Estimates from a network trained on simulations (not first-principles results).

1. K3NpPtAuF12 in P2_1/c, #14: ML-r²SCAN shifted to the HSE06 gap direct optical absorption onset E_onset at 1 μm⁻¹ 2.60 eV
2. K3FrTl2Br6 in P3m1, #156: ML-r²SCAN+rVV10 shifted to the HSE06 gap direct optical absorption onset E_onset at 1 μm⁻¹ 4.49 eV
3. TlSc(SO4)2 in P-3: ML-r²SCAN+U shifted to the HSE06 gap direct optical absorption onset E_onset at 1 μm⁻¹ 6.31 eV
4. Ag2V(SO4)F3 in P-1, #2: ML-r²SCAN+U shifted to the HSE06 gap direct optical absorption onset E_onset at 1 μm⁻¹ 3.38 eV
5. Ca4SbTe2I in I4/mmm, #139: ML-r²SCAN+rVV10 shifted to the HSE06 gap direct optical absorption onset E_onset at 1 μm⁻¹ 2.05 eV
6. C21H16FMn in P-1, #2: ML-r²SCAN+rVV10 shifted to the HSE06 gap direct optical absorption onset E_onset at 1 μm⁻¹ 3.62 eV
7. Cu2NiTeO6 in I2_12_12_1, #24: ML-r²SCAN+U shifted to the HSE06 gap direct optical absorption onset E_onset at 1 μm⁻¹ 3.23 eV
8. K2ReBr5Cl in I4mm, #107: ML-r²SCAN+rVV10 shifted to the HSE06 gap direct optical absorption onset E_onset at 1 μm⁻¹ 2.98 eV
9. AlF3 in P6_3/mmc, #194: ML-r²SCAN shifted to the HSE06 gap direct optical absorption onset E_onset at 1 μm⁻¹ 9.88 eV
10. CdTiO3 in I4/mcm, #140: ML-r²SCAN shifted to the HSE06 gap direct optical absorption onset E_onset at 1 μm⁻¹ 3.77 eV
11. LaAsOSe2 in P4/nmm, #129: ML-r²SCAN+rVV10 shifted to the HSE06 gap direct optical absorption onset E_onset at 1 μm⁻¹ 0.41 eV
12. C10H12CuN8F2 in P21/c: ML-r²SCAN+rVV10 shifted to the HSE06 gap direct optical absorption onset E_onset at 1 μm⁻¹ 4.44 eV
13. C10H8N4O3W in P2_1, #4: ML-r²SCAN+rVV10 shifted to the HSE06 gap direct optical absorption onset E_onset at 1 μm⁻¹ 3.29 eV
14. Ta3Mo(AsO4)6 in R3, #146: ML-r²SCAN+U shifted to the HSE06 gap direct optical absorption onset E_onset at 1 μm⁻¹ 3.02 eV
15. Mg4Se3S in P-43m, #215: ML-r²SCAN+rVV10 shifted to the HSE06 gap direct optical absorption onset E_onset at 1 μm⁻¹ 3.90 eV
16. H9C14N2OF9 in P-1, #2: ML-r²SCAN+rVV10 shifted to the HSE06 gap direct optical absorption onset E_onset at 1 μm⁻¹ 4.18 eV